tetragonal PbCaBr$_2$F$_2$ (P4mm, no. 99) was studied in ML-r2SCAN with spin–orbit coupling, where its magnitude of the conduction-band spin splitting equals 47.5 meV.
orthorhombic DyTl$_2$Cl$_5$ (Pnma, no. 62) was studied in ML-r2SCAN with spin–orbit coupling, where its magnitude of the conduction-band spin splitting equals 0.0 meV.
Within ML-r2SCAN with spin–orbit coupling, BaCa2(AsO4)2 (R-3m) is found to have a magnitude of the conduction-band spin splitting of 0.0 meV.
monoclinic VEu$_4$Sr$_8$Sb$_3$O$_{24}$ (P2$_1$/c, no. 14) was studied in ML-r2SCAN with spin–orbit coupling, where its magnitude of the conduction-band spin splitting equals 0.0 meV.
cubic La$_2$BaO$_4$ (Fd-3m, no. 227) was studied in ML-r2SCAN with spin–orbit coupling, where its magnitude of the conduction-band spin splitting equals 0.0 meV.
Within ML-r2SCAN with spin–orbit coupling, monoclinic NbNa$_5$F$_6$ (C2/m, no. 12) is found to have a magnitude of the conduction-band spin splitting of 0.0 meV.
Within ML-r2SCAN with spin–orbit coupling, monoclinic C$_7$H$_7$SrNO$_6$ (C2/c, no. 15) is found to have a magnitude of the conduction-band spin splitting of 0.0 meV.
AuSiThN5H12F7 (Pc) was studied in ML-r2SCAN with spin–orbit coupling, where its magnitude of the conduction-band spin splitting equals 7.0 meV.